Estimates for ideal, clean interfaces

crystal, method, remark, result
interface between Tl(0001) and Ca-ended CaSnO3(010) (orthorhombic perovskite structure), ML-r²SCAN+rVV10, this method failed a lab check: a work of adhesion's change between two substrates, work of separation (WoS) 0.57 J/m^2
Pm-3m Ni3Si(100) on R-3m Bi(01-15), ML-r²SCAN+rVV10, -, work of interfacial separation 2.27 J/m^2
tetragonal Nb5Te4(100) deposited on palmierite-type Ba3V2O8(0001), ML-r²SCAN+rVV10, this method failed a lab check: work of separation, work of interfacial separation 0.24 J/m^2
P63/mmc Ti3Al(20-21) on Fddd BaAu2P4(111), ML-r²SCAN+rVV10, this method failed a lab check: work of separation, work of interfacial separation 2.42 J/m^2